# ML estimates

| Formula | Symmetry | Case | Functional | Remark | Result |
|---|---|---|---|---|---|
| Zr₅TiN₂ | Pmma, orthorhombic | - | ML-r2SCAN meta-GGA | - | estimated VBM–CBM gap 0.00 eV |
| Ba₃GeNb₄O₁₅ | Pc, monoclinic | - | ML-HSE06 hybrid DFT | - | estimated VBM–CBM gap 3.89 eV |
| CaIVO₆ | P312, trigonal | - | ML-r2SCAN meta-GGA | without LO-TO splitting | highest phonon wavenumber at q = 0 (without LO–TO splitting) 727 cm-1 |
| Pr₂W₂O₉ | P2₁/c, monoclinic | - | ML-r2SCAN meta-GGA | - | CBM effective mass 4.1 m0 |
| CsK₃Na₂As₂ | P3m1, trigonal | - | ML-r²SCAN, quasi-harmonic to first order | - | mean linear thermal expansion coefficient at 300 K from r2SCAN 32.4 ppm/°C |
| Lu6Th9C6N4 | P1 | - | ML-r²SCAN+D4 | - | bulk elastic modulus 108 GPa |
| ScGe/ZnSe(001) | - | - | ML-r²SCAN with HSE06 band edges | this method failed a lab check | electron barrier height 0.70 eV |
| ZnSe/In0.1875Ga0.8125As0.25P0.75 on InP(001) | - | - | ML-HSE06 + SOC | this method failed a lab check | valence band lineup (first layer measured from the second layer) -0.63 eV |
| Sr₂ZnUO₆(110) surface | Fm3̄m, cubic | - | an ML model of the study of adsorption in HSE06 (starting from r²SCAN's structures) | - | H adsorption energy (HSE06) -0.85 eV |
| NASICON-type CdZr₄(PO₄)₆ | - | for T = 300 K | ML-r2SCAN meta-GGA | - | lattice thermal conductivity κ_l in the absence of isotopic disorder 1.14 W m⁻¹ K⁻¹ |
| FeAl on ZnS(001) | - | - | ML-r2SCAN meta-GGA | - | interfacial energy 0.62 J m⁻² |
| glassy lanthanum silicon aluminum oxynitride (Si/(La+Si+Al) = 0.32, Al/(La+Si+Al) = 0.1, N/(N+O) = 0.21) | - | - | an ML model of a learned potential | - | density 5.10 g/cm^3 |
| Lu4ZrO4Se4 | C2/m | - | ML-HSE06 hybrid DFT | - | estimated VBM–CBM gap 2.06 eV |
| single-layer phosphorene supported on Ir(111) | - | - | ML-r²SCAN+rVV10 with HSE06 band edges | this method failed a lab check | electron barrier height 0.39 eV |
| Mg5TaN4 | C2/c | - | ML-r2SCAN meta-GGA | - | free-carrier plasma frequency 2.47 eV |
| CaPrCo4As4 | P4/mmm | (115) surface | ML-r2SCAN meta-GGA | - | E_surf 0.91 J m⁻² |
| NiIrSe₃(110) surface | Pn3̄, cubic | - | ML-r2SCAN meta-GGA | - | meta-GGA (r2SCAN) adsorption energy for *H -0.46 eV |
| CaMnTi2O6 | R3 | at 300 K | ML-r²SCAN+U | - | lattice thermal conductivity κ_l in the absence of isotopic disorder 6.0 W m⁻¹ K⁻¹ |
| Ba₂₃Sr₈CdO₃₂(101) surface | P4/mmm, tetragonal | - | ML-r2SCAN meta-GGA | - | ionization energy 3.19 eV |
| Rh₃Ga(112) surface | I4/mmm, tetragonal | - | ML-RPBE | - | RPBE ΔE_ads(*H) -0.46 eV |
| LiSrN | P4/mmm, tetragonal | - | ML-r²SCAN+rVV10 | - | bulk elastic modulus 58 GPa |
| two-layer YVTe₄ slab | - | - | ML-r²SCAN+rVV10 | this method failed a lab check | interlayer separation energy 0.320 J m⁻² |
| SrMnNb₂N₄ | Cmcm, orthorhombic | - | ML-r2SCAN meta-GGA | - | enthalpy of formation -1.06 eV/atom |
| TaSi2 on Cd2SeTe(001) | - | - | ML-r2SCAN meta-GGA | - | interfacial energy 1.56 J m⁻² |